# Estimates from a network trained on simulations for real and hypothetical materials (not calculations)

Ni6Zn5Al (space group No. 65) | ML-r2SCAN meta-GGA | mean sound speed: 3.31 km/s